Q: What does ML-GW (G0W0@r²SCAN) give for CaO$_{3}$ [Aea2, No. 41]?
A: The predicted electronic band gap is 6.15 eV.

Task: estimate the ML-r2SCAN result for SrGaSbO6 [P-31c].
Answer: predicted electronic band gap 2.11 eV

Task: estimate the ML-r²SCAN with HSE06 band edges result for AlN(10$\bar{1}$0) covered by RuB$_{2}$ (remark: this method failed a lab check).
Answer: φ$_{Bn}$ 2.24 eV

Q: What does ML-HSE06 + spin-orbit coupling give for In0.5625Al0.4375As0.5Sb0.5/Al0.25Ga0.75Sb on GaSb(001) (remark: this method failed a lab check)?
A: The ΔE$_{v}$ (first layer relative to the second layer) is -0.34 eV.

Q: What does ML-r²SCAN with HSE06's shift give for glassy Hf$_{0.49}$Al$_{0.29}$Zr$_{0.22}$O$_{0.57}$N$_{0.86}$ (remark: a learned potential made the glass; this method failed a lab check)?
A: The predicted optical band gap E$_{g}$ from the Tauc plot is 3.19 eV.

Task: estimate the ML-r²SCAN+U result for Ru$_{4}$NiZn$_{4}$Ca$_{3}$O$_{16}$ [P2$_{1}$, No. 4].
Answer: bulk elastic modulus 153 GPa

Q: What does ML-HSE06 give for YbNaRb$_{2}$Br$_{6}$ [Fm$\bar{3}$m, No. 225]?
A: The predicted electronic band gap is 2.61 eV.

Q: What does ML-r2SCAN give for Co$_{15}$Pr$_{2}$Si$_{2}$(0001) [R$\bar{3}$m, No. 166]?
A: The γ$_{surf}$ is 1.88 J/m2.

Q: What does ML-r2SCAN give for Ca3BeCd12O16 [C2/m]?
A: The electron effective mass m* is 0.220 m_0.

Q: What does ML-HSE06 give for tin monosulfide(010) [Pca2$_{1}$, No. 29] (from the bulk band edges)?
A: The ionisation energy is 4.88 eV.

Task: estimate the ML-DD-RSH-CAM result for Zn on Sn's site in TiSn3O8 [Immm] (remark: further charges may be stable).
Answer: trap level E$_{t}$ − E$_{v}$ (+1/0) 1.23 eV

Q: What does ML-r²SCAN+U give for SbVO$_{4}$(110) [C2/m, No. 12] (from the bulk band edges)?
A: The ionisation energy is 5.75 eV.

Task: estimate the ML-r²SCAN+U result for Ti$_{2}$V$_{4}$O$_{9}$ [Cc, No. 9].
Answer: predicted electronic band gap 0.55 eV

Task: estimate the ML-r²SCAN+rVV10 result for Sn$_{2}$InGeTe$_{4}$ [P2/m, No. 10].
Answer: bulk elastic modulus 48.8 GPa

Task: estimate the ML-r2SCAN result for ordered Mg$_{1.75}$Zn$_{0.25}$In$_{3}$ [P$\bar{1}$, No. 2].
Answer: modulus of rigidity (G) 12.6 GPa

Task: estimate the ML-r2SCAN result for an amorphous SiO$_{2}$–HfO$_{2}$ dielectric stack incorporating a layer of Sr–V–O with cation fractions of 75% Sr and 25% V (remark: a learned potential made the glass; this method failed a lab check; the HfO2 is largely crystalline).
Answer: V$_{t}$ shift -0.917 V

Task: estimate the ML-r2SCAN result for ZnRh$_{3}$Pd$_{3}$ [R$\bar{3}$, No. 148].
Answer: formation energy per atom -0.07 eV/atom

Task: estimate the ML-r2SCAN result for CrIn$_{35}$N$_{36}$ [Cm, No. 8].
Answer: bulk elastic modulus 138 GPa

Task: estimate the ML-r²SCAN+rVV10 result for Sr3Al [Pm-3m].
Answer: modulus of rigidity (G) 12.6 GPa

Q: What does ML-r2SCAN give for Sc$_{3}$BIrO$_{9}$ [R$\bar{3}$, No. 148]?
A: The ε$_{elec}$ from r2SCAN is 7.11.

Q: What does ML-HSE06 give for EuCeBrClO$_{2}$ [P$\bar{1}$, No. 2]?
A: The ion-clamped dielectric constant is 3.86.

Q: What does ML-r2SCAN give for the (11-20) surface of La3ThRu6Os2 [R-3m]?
A: The γ$_{surf}$ is 1.67 J/m2.

Task: estimate the ML-r2SCAN result for GaAg$_{3}$SiO$_{5}$ [P2$_{1}$/c, No. 14].
Answer: formation energy per atom -1.46 eV/atom

Q: What does ML-r²SCAN with hybrid band edges give for the GaN–amorphous Ge$_{2}$Nb$_{2}$O$_{9}$ interface (remark: a learned potential made the glass; this method failed a lab check)?
A: The conduction band offset (insulator relative to the semiconductor) is 1.14 eV.

Task: estimate the ML-r²SCAN+rVV10 result for Sn$_{2}$SiTe$_{6}$ [C2/c, No. 15].
Answer: electron effective mass m* 0.53 m_0

Q: What does ML-r²SCAN+U give for K2MoIrCl8O2 [C2] (remark: without LO-TO splitting)?
A: The highest phonon wavenumber at q = 0 (without LO–TO splitting) is 957 cm⁻¹.

Q: What does ML-r2SCAN give for AuNb$_{4}$N(01$\bar{1}$2) [P$\bar{3}$m1, No. 164]?
A: The γ$_{surf}$ is 2.13 J/m2.

Q: What does an ML model of a dielectric-dependent hybrid + spin-orbit coupling give for the PbZr$_{0.5}$Hf$_{0.5}$O$_{3}$–SrZr$_{0.5}$Ti$_{0.5}$O$_{3}$ heterointerface, (001) orientation, at the in-plane lattice constant of SrZr$_{0.75}$Ge$_{0.25}$O$_{3}$ (remark: this method failed a lab check)?
A: The ΔE$_{v}$ (first layer relative to the second layer) is 1.00 eV.

Q: What does ML-RPBE give for InAu$_{3}$Ag$_{3}$(010) [Cm, No. 8]?
A: The energy of adsorption of CO (GGA-RPBE) is -0.10 eV.

Q: What does ML-HSE06 + spin-orbit coupling give for the Hg$_{0.6875}$Zn$_{0.25}$Cd$_{0.0625}$Te–Zn$_{0.5}$Mg$_{0.5}$Te heterointerface, (110) orientation, at the in-plane lattice constant of CdTe (remark: this method failed a lab check)?
A: The ΔE$_{v}$ (first layer relative to the second layer) is 0.61 eV.

Task: estimate the ML-r2SCAN result for amorphous Al79As21 oxide (remark: a learned potential made the glass).
Answer: formation energy -2.87 eV/atom

Q: What does ML-r²SCAN+rVV10 give for Pd(111) on VSi-ended V3Si(001) (A15 structure) (remark: this method failed a lab check)?
A: The work of separation is 4.84 J/m2.